amorphous Zn₀.₄₇Ga₀.₂₉Sn₀.₁₇W₀.₀₇O₁.₄₅₅ was studied in ML-r²SCAN+rVV10 (remark: a learned potential made the glass), where its density equals 5.9 g/cm³.
Ag2CaSnTe4 [I-42m] was studied in ML-r²SCAN+rVV10, where its static permittivity equals 11.
Within ML-DFT-r2SCAN, AlV6N7 [R-3m] is found to have an energy of formation of -1.3 eV/atom.
BiCu₂SbSe₂S₂ [Pmn2₁, #31] was studied in ML-DFT-HSE06, where its estimated band gap equals 1.3 eV.
Within ML-r²SCAN with HSE06 band edges, a HfW₂ contact to 6H-SiC(0001) (remark: this method failed a lab check) is found to have an electron barrier of 0.9 eV.
Within ML-DFT-HSE06, interstitial O in Sr7Zr(BO3)6 [R-3] (remark: further charges may be stable) is found to have a transition level above valence band (+1/0) of 0.6 eV.
The (100) surface of Sn₃Mo₂O₇ [Cmc2₁, #36] was studied in ML-DFT-r2SCAN, where its ionization energy equals 4.7 eV.
Within ML-r²SCAN+rVV10, CaAg₂SnS₄ [I222, #23] is found to have a bulk modulus of 42 GPa.
Within ML-DFT-r2SCAN, LiHgSbSe₃ [Cc, #9] is found to have an electronic permittivity by r2SCAN of 8.
Within ML-DFT-r2SCAN, Rb₃PdAs₃ [C2/m, #12] is found to have a plasma frequency of 1.7 eV.
the orthorhombic perovskite-type LaGaO₃(100)/V(110) interface was studied in ML-r²SCAN+rVV10 with HSE06 band edges, where its electron barrier equals 1.3 eV.
Within ML-DFT-HSE06, K₃Li₂Sc₅S₁₀ [P1, #1] is found to have an electronic permittivity of 5.1.
La₃N₄H₃ [P2, #3] (at 300 K) was studied in ML-DFT-r2SCAN, where its isotopically pure lattice thermal conductivity equals 2.7 W/(m K).
Within ML-r²SCAN+rVV10, amorphous Hf₀.₅₁Ta₀.₂₉Al₀.₁₄Zr₀.₀₆O₂.₀₇₅ (remark: a learned potential made the glass) is found to have a Young's modulus of 132 GPa.
Within ML-r²SCAN+rVV10, a rutile IrO₂(110)/sillenite Bi₁₂GeO₂₀(110) junction (remark: this method failed a lab check) is found to have a work of separation of 1.4 J/m².
Al2Hf2O7 [Fd-3m] was studied in ML-r²SCAN and PBEsol+U, where its static permittivity equals 39.